Surrogate-model predictions

* P63/mcm Ti5Si3(10-10) on P4/mmm NbRu(101): ML-r2SCAN+rVV10 W_sep 4.6 J/m²
* orthorhombic W2C(101)/rhombohedral NaTmS2(0001) junction: ML-r2SCAN+rVV10 (remark: this method failed a lab check: work of separation) W_sep 1.6 J/m²
* scheelite-type CaZnF4(001)/columbite CaNb2O6(010) junction: ML-r2SCAN+rVV10 W_sep 1.3 J/m²
* orthorhombic CaTiO3(010)/orthorhombic CoAsS(010) junction: ML-r2SCAN+rVV10 W_sep 0.8 J/m²
* tetragonal AlGaAs2(100) [zincblende (110)]/orthorhombic LaFeO3(100) junction: ML-r2SCAN+rVV10 W_sep 2 J/m²
* cubic Laves phase PrPt2(100)/hexagonal MoSe2(0001) junction: ML-r2SCAN+rVV10 (remark: this method failed a lab check: work of separation) W_sep 0.9 J/m²
* monoclinic AlNbO4(20-1)/CdSb-type ZnAs(001) junction: ML-r2SCAN+rVV10 W_sep 0.4 J/m²
* cubic CsPbF3(100)/TiO2(100) (P42/mnm) junction: ML-r2SCAN+rVV10 W_sep 0.5 J/m²
* P63/mcm Sc5Si3(10-10) on Fd-3m ZnAl2O4(110): ML-r2SCAN+rVV10 (remark: this method failed a lab check: work of separation) W_sep 2.5 J/m²
* cubic LiBr(110)/cubic BeS(110) junction: ML-r2SCAN+rVV10 W_sep 0.3 J/m²
* bcc W(110)/trigonal BiPO4(10-10) junction: ML-r2SCAN+rVV10 (remark: this method failed a lab check: work of separation) W_sep 1.7 J/m²
* tetragonal SnO2(100)/rhombohedral RbLuSe2(10-14) junction: ML-r2SCAN+rVV10 W_sep 0.9 J/m²
* Zr-terminated CaZrO3(010) with a TiAl(101) overlayer: ML-r2SCAN+rVV10 (remark: this method failed a lab check: a work of adhesion's change between two substrates) W_sep 1.9 J/m²
* F-43m InP(100) on C2/m BiSe2(100): ML-r2SCAN+rVV10 W_sep 1.6 J/m²
* cubic HfB12(111)/CsCl-type TmTl(111) junction: ML-r2SCAN+rVV10 W_sep 3.5 J/m²
* MoN-terminated MoN(11−20) with a Pt(111) overlayer: ML-r2SCAN+rVV10 (remark: this method has passed no lab check, and failed one on pairs that react) W_sep 3.6 J/m²
* cubic RbBr(100)/hexagonal AlN(10-10) junction: ML-r2SCAN+rVV10 W_sep 0.8 J/m²
* MAX-phase V2GaC(10-10)/cubic MgPd(110) junction: ML-r2SCAN+rVV10 W_sep 1.6 J/m²
* MoSi2(101) with a V(110) overlayer: ML-r2SCAN+rVV10 (remark: this method has passed no lab check, and failed one on pairs that react) W_sep 4.6 J/m²
* antifluorite Mg2Si(111)/hexagonal Si3N4(0001) junction: ML-r2SCAN+rVV10 W_sep 2.7 J/m²
* orthorhombic Sb2Se3(101)/tetragonal PbTiO3(100) junction: ML-r2SCAN+rVV10 W_sep 0.3 J/m²
* I4/mmm WSi2(101) on Cc Cu2SnS3(010): ML-r2SCAN+rVV10 (remark: this method failed a lab check: work of separation) W_sep 1.8 J/m²
* P21/c Pd7Se2(100) on Imm2 Cu2GeTe3(121): ML-r2SCAN+rVV10 W_sep 1.7 J/m²
* P6/mmm CoSn(0001) on C2/m NbAs2(20-1): ML-r2SCAN+rVV10 W_sep 2.8 J/m²
* Pm-3m FeCo(110) on Fd-3m PrPt2(111): ML-r2SCAN+rVV10 W_sep 3.6 J/m²
* rhombohedral PdCoO2(01-15)/cementite-type Cr3C(001) junction: ML-r2SCAN+rVV10 W_sep 4.5 J/m²
* Fm-3m ThP(100) on F-43m GaAs(100): ML-r2SCAN+rVV10 (remark: this method failed a lab check: work of separation) W_sep 1.6 J/m²
* fcc Au(110)/L10 MnPt(110) junction: ML-r2SCAN+rVV10 W_sep 3 J/m²
* I-42d ZnSiAs2(100) on Pm-3m KMgH3(100): ML-r2SCAN+rVV10 W_sep 1 J/m²
* B2 PrMg(100)/orthorhombic InS(010) junction: ML-r2SCAN+rVV10 (remark: this method failed a lab check: work of separation) W_sep 2.9 J/m²
* P63/mmc Nb4AlC3(0001) on F-43m CdS(111)A: ML-r2SCAN+rVV10 (remark: this method failed a lab check: work of separation) W_sep 2.9 J/m²
* cubic LaPb3(100)/tetragonal BaNb7O9(001) junction: ML-r2SCAN+rVV10 W_sep 1.2 J/m²